# Approximate values from a learned model (not calculations)

ML-r²SCAN+rVV10 run on monoclinic Ba14Ag2N3 (space group C2/m) finished: rms Fermi velocity = 2.00 ×10⁵ m/s
ML-r²SCAN and r²SCAN+rVV10 run on triclinic YPS4 (space group P-1) finished: electronic polarisability = 19.3 Å³ per formula unit
ML-r²SCAN+rVV10 run on rhombohedral Y6TaSb2 (space group R32) finished: states at Fermi level with spin-orbit coupling = 0.67 per eV per atom
ML-r²SCAN+SOC run on triclinic AuInClBr3 (space group P1) finished: valence spin splitting coefficient α = 0.1561 eV Å
ML-r2SCAN run on tetragonal WGe5Sc6 (space group I4_1/acd) finished: interband ε2 (1 eV) = 26.9
ML-r²SCAN shifted to the HSE06 gap run on rhombohedral BiAlCl4 (space group R3) finished: refractive index at 589 nm (across c) = 2.01
ML-r2SCAN run on orthorhombic Ta3Nb4Au (space group Pmmm) finished: states at the Fermi level = 0.91 per eV per atom
ML-HSE06 run on monoclinic SrAg2SnS4 (space group C2/m) finished: reflectance below the gap = 0.184
ML-r2SCAN run on AuMgInTe3 (space group Cm) finished: Young's modulus = 37.8 GPa
ML-r2SCAN run on Fe2Ru3Ge (space group P6mm) finished: states at the Fermi level = 0.687 per eV per atom
ML-r²SCAN+rVV10 run on C24H32N4O6 (space group P-1) finished: hole density of states mass = 8.9 m_e
ML-r²SCAN+rVV10 run on hexagonal Ta9ReTe5I21Cl4 (space group P6_3mc) finished: cohesive energy with spin-orbit coupling = 3.65 eV/atom